Output of a DFT surrogate for possibly hypothetical materials (not calculations).

| crystal | space group | system | method | remark | result |
|---|---|---|---|---|---|
| orthorhombic AlNb$_{2}$TiSc$_{5}$C$_{5}$(001) surface | Cmcm | - | ML-r²SCAN | - | vacuum work function 3.6 eV |
| triclinic TaHf$_{3}$CaRa$_{2}$NaO$_{12}$ | P1 | temperature: 300 | ML-r²SCAN | - | κ$_{L}$ (avg., isotopically pure, 300 K, r2SCAN-BTE) 1.6 W/mK |
| amorphous ZrO$_{2}$ with a crystalline Tc$_{3}$Ta metal gate | - | - | ML-r²SCAN | a learned potential made the glass; this method failed a lab check | effective metal work function 4.0 eV |
| trigonal Th$_{2}$Y$_{7}$C$_{3}$N$_{3}$F$_{6}$(11$\bar{2}$0) surface | P3m1 | - | ML-r²SCAN | - | vacuum work function 2.4 eV |